Machine-learning estimates for real and hypothetical materials

Crystal	Symmetry	Theory	Result
ZnHfP2	I-42d	ML-HSE06	electronic permittivity 9.3
Ba4Mo3Se7	Fm-3m	ML-r2SCAN	electronic permittivity by r2SCAN 7.62
La6ZnPdO12	C2	ML-r2SCAN	electronic permittivity 4.88
Zn8In3Ga5S20	R3m	ML-r2SCAN	electronic permittivity by r2SCAN 6.15
C5H3Br2N	Pnma	ML-r2SCAN	electronic permittivity 3.05
CuSiO3	C2/c	ML-r²SCAN+U and HSE06	electronic permittivity 3.10
Tl2TeAu2Se	C2	ML-HSE06	electronic permittivity 13.2
CaTh(PO4)2	I-4m2	ML-HSE06	electronic permittivity 2.94